ML estimates for materials that may not exist:

When Sc9Ta2Nb6AlGa2 (P-1) is calculated with ML-r2SCAN meta-GGA, the width of the photon-energy range with hyperbolic dispersion is 0.000 eV. We ran ML-r²SCAN+rVV10 on LaSn8Sb4Se3O4 (C2/m) and found that its width of the photon-energy range with hyperbolic dispersion is 0.225 eV.